Rough figures, taken from calculations and perturbed at random

{"compound": "monoclinic HfO2", "system": "Sn_Hf substitution beside calcium replacing a hafnium atom", "method": "approximate HSE06", "remark": "the host may rearrange around Ca_Hf–Sn_Hf(0); the host may rearrange around Ca_Hf(0)", "binding energy (positive if they attract) (Fermi level at the host's own trapped hole's level) [eV]": 0.21}
{"compound": "corundum (Al2O3)", "system": "O at an interstitial site immediately neighbouring a single F atom replacing O", "method": "approximate HSE06", "remark": "the host may rearrange around F_O–O_i(+2); the host may rearrange around F_O–O_i(+1)", "location of ε(+2/+1) above the valence band edge [eV]": 0.93}
{"compound": "ZnS", "space_group": "F-43m", "system": "interstitial Be in the +2 charge state, zinc-blende", "method": "approximate HSE06", "migration barrier (in all three dimensions) [eV]": 1.27}
{"compound": "hafnon, HfSiO4", "system": "interstitial Zn, q = 0", "method": "approximate r2SCAN", "migration barrier (along [0 0 1]) [eV]": 0.36}
{"compound": "Hf0.5Zr0.5O2 in hafnia's polar orthorhombic form, with Hf and Zr in alternate (001) planes", "system": "Si on Hf's site next to W on Hf's site", "method": "approximate HSE06", "equilibrium binding energy at the host's own trapped hole's level [eV]": 0.6}
{"compound": "beta-Si3N4", "system": "substitutional titanium on the silicon sublattice paired with a missing silicon atom", "method": "approximate HSE06", "remark": "Ti_Si–v_Si(0) can rearrange into a lower defect; the host may rearrange around Ti_Si–v_Si(0); Ti_Si–v_Si can rearrange into a lower defect; v_Si can rearrange into a lower defect", "binding energy of the 0 complex [eV]": 0.48}
{"compound": "quartz (SiO2)", "space_group": "P3221", "system": "F_i-H_i complex", "method": "approximate HSE06", "remark": "F_i can rearrange into a lower defect", "E_B (neutral) [eV]": 5.96}
{"compound": "wurtzite AlN", "system": "1NN complex of substitutional Li on the Al site with Ti at a site normally held by Al", "method": "approximate HSE06", "transition level above valence band (+1/0) [eV]": 1.02}
{"compound": "orthorhombic nickel monosilicide", "space_group": "#62", "system": "diffusion of nickel-site vanadium via nickel vacancies", "method": "approximate r2SCAN meta-GGA", "remark": "The search reached its limit of time before it had tried every likely hop, so a lower path is likelier than usual", "migration barrier (along [0 1 0]) [eV]": 2.49}
{"compound": "beta-Ga2O3", "space_group": "C2/m", "system": "complex of C in place of one O atom and Zn in place of one Ga atom", "method": "approximate HSE06", "complex binding energy for total charge +3 [eV]": 2.6}
{"compound": "BN", "space_group": "F-43m", "system": "Ru migration by the interstitial mechanism, zinc-blende, charge +1, unpaired electrons: 1", "method": "approximate r2SCAN", "migration enthalpy (in all three dimensions) [eV]": 2.21}
{"compound": "diamond", "system": "Mg on the C sublattice directly beside a vacant C site", "method": "approximate HSE06", "association energy for Mg_C(-1) + v_C(0) → Mg_C–v_C(-1) [eV]": 8.89}
{"compound": "silicon", "system": "tin in place of one silicon atom next to an extra, interstitial hydrogen atom", "method": "approximate HSE06", "binding energy for all-neutral constituents [eV]": -0.07}
{"compound": "2H-MoS2", "system": "complex of C at a site normally held by S and the Re-on-Mo substitution at nearest-neighbour separation", "method": "approximate HSE06", "remark": "the donor level of Re_Mo is probably too deep", "binding energy associated with C_S(-1) + Re_Mo(0) → C_S–Re_Mo(-1) [eV]": 0.45}
{"compound": "baddeleyite (ZrO2)", "system": "Hf_Zr-Nb_Zr pair", "method": "approximate HSE06", "binding energy for Hf_Zr(0) + Nb_Zr(+1) → Hf_Zr–Nb_Zr(+1) [eV]": 0.53}
{"compound": "hexagonal La2O3", "space_group": "P-3m1", "system": "vacant lanthanum site beside silicon at a lanthanum site", "method": "approximate HSE06", "remark": "the host may rearrange around Si_La–v_La(+1); Si_La–v_La can rearrange into a lower defect; the host may rearrange around v_La(0)", "pair binding energy (Si_La(+1) + v_La(0) → Si_La–v_La(+1)) [eV]": 0.92}